Estimates for ideal, clean interfaces

{"compound": "AcH2(111) [Fm-3m] on a Ti2N(110) [P4_2/mnm] substrate", "method": "ML-estimated r²SCAN+rVV10", "ideal work of separation [J m⁻²]": 2}
{"compound": "Al(100) [Fm-3m] on an InS(010) [Pnnm] substrate", "method": "ML-estimated r²SCAN+rVV10", "remark": "this method failed a lab check: work of separation", "ideal work of separation [J m⁻²]": 1.1}
{"compound": "I-4 Ti3Ge(101) on R-3m B13C2(01-12)", "method": "ML-estimated r²SCAN+rVV10", "ideal work of separation [J m⁻²]": 4.6}
{"compound": "SrAg5(10-10) [P6/mmm] on a Ca2PI(0001) [R-3m] substrate", "method": "ML-estimated r²SCAN+rVV10", "remark": "this method failed a lab check: work of separation", "ideal work of separation [J m⁻²]": 0.4}
{"compound": "TmTl(110) [Pm-3m] on a MnTiO3(0001) [R-3] substrate", "method": "ML-estimated r²SCAN+rVV10", "remark": "this method failed a lab check: work of separation", "ideal work of separation [J m⁻²]": 2}
{"compound": "Ni3Ge(110) [Pm-3m] on a TbPO4(110) [I4_1/amd] substrate", "method": "ML-estimated r²SCAN+rVV10", "remark": "this method failed a lab check: work of separation", "ideal work of separation [J m⁻²]": 1.4}
{"compound": "Pm-3m YPd3(111) on Fd-3m MgAl2O4(111)", "method": "ML-estimated r²SCAN+rVV10", "remark": "this method failed a lab check: work of separation", "ideal work of separation [J m⁻²]": 2.9}
{"compound": "CdCl2(0001) [R-3m] on a Mg2Si(111) [Fm-3m] substrate", "method": "ML-estimated r²SCAN+rVV10", "ideal work of separation [J m⁻²]": 0.3}
{"compound": "Y3Ge5(011) [Fdd2] on a KMgF3(100) [Pm-3m] substrate", "method": "ML-estimated r²SCAN+rVV10", "remark": "this method failed a lab check: work of separation", "ideal work of separation [J m⁻²]": 0.9}
{"compound": "AgMg(110) on a GeO2(110) (rutile structure) substrate", "method": "ML-estimated r²SCAN+rVV10", "remark": "this method failed a lab check: a work of adhesion's change between two substrates", "ideal work of separation [J m⁻²]": 1.6}
{"compound": "Co(100) [Fm-3m] on a PdTe(0001) [P6_3/mmc] substrate", "method": "ML-estimated r²SCAN+rVV10", "ideal work of separation [J m⁻²]": 2.7}
{"compound": "Tm(0001) [P6_3/mmc] on a RbNdSe2(10-14) [R-3m] substrate", "method": "ML-estimated r²SCAN+rVV10", "remark": "this method failed a lab check: work of separation", "ideal work of separation [J m⁻²]": 1.3}